{"formula": "Al4 Ir5 La3 Sc2 Y12", "sg": "P2_1/c, #14", "xc": "ML-DFT-r2SCAN", "ρ × λ (best axis) [×10⁻¹⁶ Ω m²]": 30.2}
{"formula": "C1 Mg3 N8 Ta3", "sg": "R-3m, #166", "xc": "ML-DFT-r2SCAN", "ρ × λ (best axis) [×10⁻¹⁶ Ω m²]": 22.4}
{"formula": "Al1 Hf2 Rh4 Ti2", "sg": "I-4m2, #119", "xc": "ML-DFT-r2SCAN", "ρ × λ (best axis) [×10⁻¹⁶ Ω m²]": 12.1}
{"formula": "Zr2FeGe3", "sg": "P63/mmc", "xc": "ML-DFT-r2SCAN", "ρ × λ (best axis) [×10⁻¹⁶ Ω m²]": 29.6}
{"formula": "B1 Li2 S4 Zn1", "sg": "I-4, #82", "xc": "ML-DFT-r2SCAN", "ρ × λ (best axis) [×10⁻¹⁶ Ω m²]": 23.8}
{"formula": "Sr8IrIn2", "sg": "C2/m", "xc": "ML-DFT-r2SCAN", "ρ × λ (best axis) [×10⁻¹⁶ Ω m²]": 34.0}
{"formula": "Mg1 Ni7 Si2", "sg": "I4/mmm, #139", "xc": "ML-DFT-r2SCAN", "ρ × λ (best axis) [×10⁻¹⁶ Ω m²]": 12.8}
{"formula": "Ca2 La1 Sr1 Te4", "sg": "P2/m, #10", "xc": "ML-r2SCAN+rVV10", "ρ × λ (best axis) [×10⁻¹⁶ Ω m²]": 31.8}
{"formula": "Po5Ti3O", "sg": "P63/mcm", "xc": "ML-DFT-r2SCAN", "ρ × λ (best axis) [×10⁻¹⁶ Ω m²]": 24.0}
{"formula": "As1 Ca14 Zn1", "sg": "Amm2, #38", "xc": "ML-DFT-r2SCAN", "ρ × λ (best axis) [×10⁻¹⁶ Ω m²]": 35.7}
{"formula": "Mn1 Rh1 Te6", "sg": "R-3, #148", "xc": "ML-r2SCAN+rVV10", "ρ × λ (best axis) [×10⁻¹⁶ Ω m²]": 27.3}
{"formula": "Al1 Pt2 Ti1", "sg": "Pmmn, #59", "xc": "ML-DFT-r2SCAN", "ρ × λ (best axis) [×10⁻¹⁶ Ω m²]": 10.5}
{"formula": "Au1 Pd4 Sn2 Zn1", "sg": "P3, #143", "xc": "ML-DFT-r2SCAN", "ρ × λ (best axis) [×10⁻¹⁶ Ω m²]": 12.6}
{"formula": "Ag2 Pt4 Si7", "sg": "C2/m, #12", "xc": "ML-DFT-r2SCAN", "ρ × λ (best axis) [×10⁻¹⁶ Ω m²]": 15.3}
{"formula": "CaRh4Ba2", "sg": "P42/mnm", "xc": "ML-DFT-r2SCAN", "ρ × λ (best axis) [×10⁻¹⁶ Ω m²]": 19.5}
{"formula": "Ag3 Ni8 Sc4 Sn1 Zn6", "sg": "P2_1/c, #14", "xc": "ML-DFT-r2SCAN", "ρ × λ (best axis) [×10⁻¹⁶ Ω m²]": 12.4}
{"formula": "In1 La2 Si1", "sg": "Amm2, #38", "xc": "ML-DFT-r2SCAN", "ρ × λ (best axis) [×10⁻¹⁶ Ω m²]": 18.4}
{"formula": "Nb4IC3", "sg": "R-3m", "xc": "ML-DFT-r2SCAN", "ρ × λ (best axis) [×10⁻¹⁶ Ω m²]": 13.4}
{"formula": "ZrScRh6", "sg": "Amm2", "xc": "ML-DFT-r2SCAN", "ρ × λ (best axis) [×10⁻¹⁶ Ω m²]": 8.9}
{"formula": "InGa2Ir8Pd4Rh9", "sg": "P-42m", "xc": "ML-DFT-r2SCAN", "ρ × λ (best axis) [×10⁻¹⁶ Ω m²]": 7.2}
{"formula": "Al27 Ba3 Sr2 Y16 Zn12", "sg": "R3m, #160", "xc": "ML-DFT-r2SCAN", "ρ × λ (best axis) [×10⁻¹⁶ Ω m²]": 32.4}
{"formula": "CaRhPd14", "sg": "Amm2", "xc": "ML-DFT-r2SCAN", "ρ × λ (best axis) [×10⁻¹⁶ Ω m²]": 10.5}
{"formula": "Pt9 Ti2 Zn1", "sg": "P4/mmm, #123", "xc": "ML-DFT-r2SCAN", "ρ × λ (best axis) [×10⁻¹⁶ Ω m²]": 14.7}
{"formula": "Ag1 Ni1 Rh2 Zr4", "sg": "R-3m, #166", "xc": "ML-DFT-r2SCAN", "ρ × λ (best axis) [×10⁻¹⁶ Ω m²]": 10.5}
{"formula": "Y6Hf3Sc4V2Zn5", "sg": "P2", "xc": "ML-DFT-r2SCAN", "ρ × λ (best axis) [×10⁻¹⁶ Ω m²]": 32.8}
{"formula": "Ag1 Ca1 Pd1", "sg": "Pnma, #62", "xc": "ML-DFT-r2SCAN", "ρ × λ (best axis) [×10⁻¹⁶ Ω m²]": 15.4}
{"formula": "S1 V1", "sg": "Pnma, #62", "xc": "ML-DFT-r2SCAN", "ρ × λ (best axis) [×10⁻¹⁶ Ω m²]": 42.6}
{"formula": "La4Si2SeS", "sg": "P2/m", "xc": "ML-DFT-r2SCAN", "ρ × λ (best axis) [×10⁻¹⁶ Ω m²]": 76}
{"formula": "Ga1 Pt1 Rh1", "sg": "Pnma, #62", "xc": "ML-DFT-r2SCAN", "ρ × λ (best axis) [×10⁻¹⁶ Ω m²]": 13.0}
{"formula": "Ca3 Ir1 Ti1", "sg": "C2/m, #12", "xc": "ML-DFT-r2SCAN", "ρ × λ (best axis) [×10⁻¹⁶ Ω m²]": 24.3}
{"formula": "Li3In2", "sg": "R-3m", "xc": "ML-DFT-r2SCAN", "ρ × λ (best axis) [×10⁻¹⁶ Ω m²]": 16.6}
{"formula": "La6 Pt21 Sr2 Zn7", "sg": "Cmcm, #63", "xc": "ML-DFT-r2SCAN", "ρ × λ (best axis) [×10⁻¹⁶ Ω m²]": 23.6}